## C₂NaO₆Sc (R3̄)
ML-DFT (r2SCAN) results
C33: 56 GPa

## Ca2CoPdO5 (Cmc21)
ML-r2SCAN+U results
C33: 130 GPa

## Ga₂Pt (P2₁/c)
ML-DFT (r2SCAN) results
C33: 176 GPa

## Sc5SiS4 (I4/m)
ML-DFT (r2SCAN) results
C33: 224 GPa

## LaMg₂Zn (P4/mmm)
ML-DFT (r2SCAN) results
C33: 68 GPa

## Ba₃O₉Sn₂V (C2/m)
ML-r2SCAN+U results
C33: 301 GPa

## MgHgH5O2F5 (Pna21)
ML-r2SCAN+rVV10 results
C33: 82 GPa

## FeLaPt₄ (P4/mmm)
ML-DFT (r2SCAN) results
C33: 258 GPa